Properties predicted by machine learning for real and hypothetical materials (not first-principles results)

| Formula | Method | Remark | Valence offset (film less substrate) [eV] |
|---|---|---|---|
| KSmS2(10-14) (R-3m)/As2Te3(100) (C2/m) heterointerface | ML-r²SCAN+rVV10 with HSE06 band edges | 4f levels left out | -0.7 |
| I41/amd BaCu2O2(001) on Cmc21 BaMgF4(010) | ML-r²SCAN+rVV10 with HSE06 band edges | - | 5.5 |
| GaGeTe(0001) (R-3m)/Y2Si2O7(110) (C2/m) heterointerface | ML-r²SCAN+rVV10 with HSE06 band edges | - | 3.0 |
| HfO2(210) (Pca21)/Ba3In2O6(001) (I4/mmm) heterointerface | ML-r²SCAN+rVV10 with HSE06 band edges | - | -0.6 |
| CsS(011) (Immm)/SnSb2Te4(0001) (R-3m) heterointerface | ML-r²SCAN+rVV10 with HSE06 band edges | - | 0.1 |
| Na2Te(110) (Fm-3m)/SrBi2O4(100) (C2/m) heterointerface | ML-r²SCAN+rVV10 with HSE06 band edges | - | 1.1 |
| PbTi3O7(101) (P21/m)/K2HgO2(001) (I4/mmm) heterointerface | ML-r²SCAN+rVV10 with HSE06 band edges | - | -0.7 |
| RuS2(100) (Pa-3)/Ar(100) (Fm-3m) heterointerface | ML-r²SCAN+rVV10 with HSE06 band edges | - | 5.3 |
| PbS(110) (Fm-3m)/Bi2In4S9(001) (P21/m) heterointerface | ML-r²SCAN+rVV10 with HSE06 band edges | - | 1.3 |
| P4/nmm BiOF(001) on Im-3 CoSb3(110) | ML-r²SCAN+rVV10 with HSE06 band edges | - | -3.6 |
| BaZnF4(010) (Cmc21)/Si(100) (Fd-3m) heterointerface, coincidence cell 2 | ML-r²SCAN+rVV10 with HSE06 band edges | - | -5.2 |
| BaAl2O4(0001) (P6322)/Te4O9(0001) (R-3) heterointerface | ML-r²SCAN+rVV10 with HSE06 band edges | - | 0.3 |
| ZnF2(100) (P42/mnm)/BN(0001) (P63/mmc) heterointerface | ML-r²SCAN+rVV10 with HSE06 band edges | - | -3.6 |
| MgO(100) (Fm-3m)/GeAsSe(001) (Pnna) heterointerface | ML-r²SCAN+rVV10 with HSE06 band edges | - | -0.3 |
| MoO3(100) (Pnma)/CuGaSe2(101) (I-42d) heterointerface | ML-r²SCAN+rVV10 with HSE06 band edges | - | -2.5 |
| CdS(11-20) (P63mc)/NbRuSb(100) (F-43m) heterointerface | ML-r²SCAN+rVV10 with HSE06 band edges | - | -1.4 |
| Ga2AsP(100) (P-4m2) [zincblende (110)]/CaF2(110) (Fm-3m) heterointerface | ML-r²SCAN+rVV10 with HSE06 band edges | - | 5.9 |
| Pnnm RuSb2(110) on Cmcm Sr2Ta2O7(010) | ML-r²SCAN+rVV10 with HSE06 band edges | - | 2.9 |
| K2HgO2(001) (I4/mmm)/MgGeP2(100) (I-42d) heterointerface | ML-r²SCAN+rVV10 with HSE06 band edges | - | 0.0 |
| BN(100) (F-43m)/NiZrO3(0001) (R-3) heterointerface | ML-r²SCAN+rVV10 with HSE06 band edges | - | 2.3 |
| NaBr(100) (Fm-3m)/BN(0001) (P63/mmc) heterointerface, coincidence cell 2 | ML-r²SCAN+rVV10 with HSE06 band edges | - | 0.0 |
| Y2SiO5(11-1) (C2/c)/Na2Se(110) (Fm-3m) heterointerface, coincidence cell 2 | ML-r²SCAN+rVV10 with HSE06 band edges | - | -2.1 |
| SmSI(0001) (R-3m)/GaPO4(0001) (P3121) heterointerface | ML-r²SCAN+rVV10 with HSE06 band edges | 4f levels left out | 1.9 |
| CuRhO2(11-20) (R-3m)/Ba2ZnN2(001) (I4/mmm) heterointerface | ML-r²SCAN+rVV10 with HSE06 band edges | - | -0.7 |
| CdS(110) (F-43m)/Sr2Ge(100) (Pnma) heterointerface | ML-r²SCAN+rVV10 with HSE06 band edges | - | -1.8 |
| SnS(100) (Pnma)/MgTe(10-10) (P63mc) heterointerface | ML-r²SCAN+rVV10 with HSE06 band edges | - | 0.7 |
| Rb2TeCl6(100) (Fm-3m)/Ba3SiO5(001) (I4/mcm) heterointerface | ML-r²SCAN+rVV10 with HSE06 band edges | - | -1.5 |
| LuPO4(110) (I41/amd)/MoSe2(0001) (P63/mmc) heterointerface | ML-r²SCAN+rVV10 with HSE06 band edges | - | -3.7 |
| Rb2Se(111) (Fm-3m)/C(100) (Fd-3m) heterointerface | ML-r²SCAN+rVV10 with HSE06 band edges | - | 1.3 |
| YF3(010) (Pnma)/TiNiSn(110) (F-43m) heterointerface, coincidence cell 2 | ML-r²SCAN+rVV10 with HSE06 band edges | - | -6.5 |
| InAs(110) (F-43m)/Ga3PO7(11-20) (R3m) heterointerface | ML-r²SCAN+rVV10 with HSE06 band edges | - | 2.9 |
| BaSnO3(110) (Pm-3m)/GeTe(11-20) (R3m) heterointerface, coincidence cell 2 | ML-r²SCAN+rVV10 with HSE06 band edges | - | -3.1 |